Estimates for ideal, clean interfaces

| crystal | theory | remark | work of separation [J/m^2] |
|---|---|---|---|
| film of hexagonal tungsten carbide (10-11) on cubic cesium hexachloroplumbate(IV) (100) | estimated r2SCAN+rVV10 | this method failed a lab check: work of separation | 0.71 |
| strontium(111)/γ-LiAlO2-type lithium aluminate (100) interface | estimated r2SCAN+rVV10 | this method failed a lab check: a work of adhesion's change between two substrates | 0.36 |
| film of bcc sodium(110) on orthorhombic Bi2GeO5(100) | estimated r2SCAN+rVV10 | this method failed a lab check: work of separation | 1.28 |
| film of monoclinic titanium trisulfide (001) on rhombohedral alumina(11-23) | estimated r2SCAN+rVV10 | - | 0.53 |
| film of orthorhombic YCuS2(001) on rhombohedral yttrium oxyfluoride (0001) | estimated r2SCAN+rVV10 | - | 0.33 |
| film of tetragonal manganese(II) fluoride (100) on chalcopyrite CaGeN2(110) | estimated r2SCAN+rVV10 | - | 1.11 |
| film of orthorhombic iron diselenide (001) on α-BiTaO4(100) | estimated r2SCAN+rVV10 | - | 1.4 |
| film of cubic K2Pt(111) on rhombohedral neodymium aluminate (10-11) | estimated r2SCAN+rVV10 | - | 0.93 |